Estimates for ideal, clean interfaces

C40 NbGe2(0001) deposited on hexagonal Na3As(10-10)
functional: ML-predicted r2SCAN+rVV10
remark: this method failed a lab check: work of separation
W_sep: 1.01 J/m²

cubic LaRh2(110) deposited on orthorhombic V6Si5(011)
functional: ML-predicted r2SCAN+rVV10
W_sep: 3.75 J/m²

α-Pt2Si(100) deposited on orthorhombic SiSe2(110)
functional: ML-predicted r2SCAN+rVV10
remark: this method failed a lab check: work of separation
W_sep: 0.44 J/m²

cubic Ge(111) deposited on rhombohedral RbLuSe2(0001)
functional: ML-predicted r2SCAN+rVV10
W_sep: 0.38 J/m²

Pm-3m CoAl(110) on P4/mmm TiAl(110)
functional: ML-predicted r2SCAN+rVV10
W_sep: 3.67 J/m²

rhombohedral CdCl2(0001) deposited on cubic ScPtSb(100)
functional: ML-predicted r2SCAN+rVV10
W_sep: 0.38 J/m²

Pm-3m NdB6(111) on P-3m1 TiTe2(0001)
functional: ML-predicted r2SCAN+rVV10
W_sep: 0.49 J/m²

Pnma NiGe(101) on Pnma SnSe(100)
functional: ML-predicted r2SCAN+rVV10
remark: this method failed a lab check: work of separation
W_sep: 1.02 J/m²

B20 PdGa(110) deposited on α-V2C(010)
functional: ML-predicted r2SCAN+rVV10
W_sep: 3.57 J/m²

hexagonal Ho(0001) deposited on cubic Rb2S(111)
functional: ML-predicted r2SCAN+rVV10
remark: this method failed a lab check: work of separation
W_sep: 0.58 J/m²

P213 PdGa(110) on P-43m Cu3TaTe4(110)
functional: ML-predicted r2SCAN+rVV10
remark: this method failed a lab check: work of separation
W_sep: 1.24 J/m²

Pnma CoB(001) on P-421c Pd4Se(100)
functional: ML-predicted r2SCAN+rVV10
W_sep: 4.35 J/m²